Task: estimate the ML-r2SCAN+rVV10 result for orthorhombic Cu₂CoSiS₄ [#31] (at 300 K).
Answer: lattice component of thermal conductivity (κl) 8.1 W/m-K

Q: What does ML-DFT-r2SCAN give for Sr4PbO6 [R-3c] (at 300 K)?
A: The lattice component of thermal conductivity (κl) is 2.69 W/m-K.

Task: estimate the ML-r2SCAN+rVV10 result for orthorhombic Cd₂CaTe₃ [#71] (at 300 K).
Answer: lattice component of thermal conductivity (κl) 1.05 W/m-K

Task: estimate the ML-DFT-r2SCAN result for tetragonal Ag₂MgSnS₄ [#82] (at 300 K).
Answer: lattice component of thermal conductivity (κl) 0.69 W/m-K